ML estimates:

Within ML-DFT (r2SCAN), Ca3Ni7Si2 (space group R-3m, #166) is found to have a plasma frequency ωp of 3.00 eV.

glassy silicon scandium yttrium oxide (Si0.82Sc0.12Y0.06O1.91) was studied in an ML model of a learned potential, where its specific mass equals 2.47 g/cm3.

Within ML-DFT (r2SCAN), Sc4Ti5I4O26 (space group P-1, #2) is found to have an electron effective mass m* of 4.4 m_0.

The Ge_As defect in C2H8AgAsF6N2 (space group Pnma, #62) was studied in an ML model of the study of a defect (r²SCAN+rVV10, against HSE06's band edges) (remark: further charges may be stable), where its defect formation energy E_f (EF at midgap, most favorable chemical potentials) equals 0.76 eV.

a MgS1−xTex (x = 0.4375)/In0.875Ga0.125As0.8125Sb0.1875 heterostructure (substrate: GaSb(110)) was studied in ML-HSE06 with spin–orbit coupling (remark: this method failed a lab check), where its conduction band lineup (In0.875Ga0.125As0.8125Sb0.1875 measured from MgS0.5625Te0.4375) equals -1.37 eV.

Within ML-r²SCAN with HSE06's shift, amorphous Ba28Se19Te53 (remark: a learned potential made the glass; this method failed a lab check) is found to have a predicted Eg (Tauc) of 1.34 eV.

Fm-3m CsF(100) on F-43m CdS(111)B, fit 3 was studied in ML-r²SCAN+rVV10 with HSE06 band edges, where its valence band lineup (CsF measured from CdS) equals -2.34 eV.

Within ML-r²SCAN+U, KMnCl4·Sr2O (space group C2/c, #15) is found to have an electron effective mass m* of 3.6 m_0.

Within ML-r²SCAN+rVV10, Zn3In2S6 (space group R3, #146) (remark: without LO-TO splitting) is found to have a maximum zone-center phonon frequency (no LO-TO splitting) of 356 cm⁻¹.

Within an ML model of a dielectric-dependent hybrid with spin–orbit coupling, a PbHfxTi1−xO3 (x = 0.25)/BaxPb1−xTiO3 (x = 0.5) heterostructure (substrate: SrHf0.25Ti0.75O3(001)) (remark: this method failed a lab check) is found to have a valence band lineup (PbHf0.25Ti0.75O3 measured from Ba0.5Pb0.5TiO3) of 0.09 eV.

Within ML-DFT (r2SCAN), the neutral V_Ca defect in Ca3CoGa3 (space group C2/m, #12) (Ca-rich) is found to have a formation enthalpy of 2.03 eV.

glassy Ge-Se-Al-S (28 at.% Se, 15 at.% Al and 12 at.% S, balance Ge) was studied in ML-hybrid DFT (HSE06) (remark: a learned potential made the glass), where its predicted bandgap without tail states equals 1.95 eV.

Os(0001) on Li2SiO3(100) (lithium metasilicate structure) was studied in ML-r²SCAN+rVV10 with HSE06 band edges, where its ΦBn equals 3.75 eV.

the LiCdPO4(110) surface (space group Cmcm, #63) was studied in ML-r²SCAN+U, where its ionisation energy equals 6.61 eV.

Within ML-HSE06 with spin-orbit coupling, K11Co13O24 (space group P1, #1) is found to have a predicted energy gap of 2.08 eV.

NaMg2ScF8 (space group I-4m2, #119) was studied in ML-DFT (r2SCAN), where its electron effective mass m* equals 16.4 m_0.

Y2Cu5Sn5 (space group Pmmm, #47) was studied in ML-DFT (r2SCAN), where its shear modulus G equals 37.2 GPa.

CuGaZrTe3 (space group C2/m, #12) was studied in ML-DFT (r2SCAN), where its shear modulus G equals 19.1 GPa.

La8C3P3N (space group R-3m) was studied in ML-r²SCAN+rVV10, where its bulk modulus B0 equals 75 GPa.

SrGa4O7 (space group P6_3/m, #176) was studied in ML-DFT (r2SCAN) (remark: without LO-TO splitting), where its maximum zone-center phonon frequency (no LO-TO splitting) equals 814 cm⁻¹.

fcc Cu(100) on top of orthorhombic NiSi(001) was studied in ML-r²SCAN+rVV10 (remark: this method failed a lab check), where its work of separation per unit area equals 3.20 J/m2.

Within ML-hybrid DFT (HSE06), the Mg_Sc defect in magnesium scandium sulfide thiospinel (remark: further charges may be stable) is found to have an acceptor level (0/-) above Ev of 0.22 eV.

Within ML-r²SCAN and HSE06, HgCr2Se4 (space group Fd-3m) is found to have an εs of 14.4.

Within ML-r²SCAN+U, BaMn(SbO4)2 (space group C2/m, #12) (at 300 K) is found to have an isotopically pure lattice thermal conductivity of 5.0 W/mK.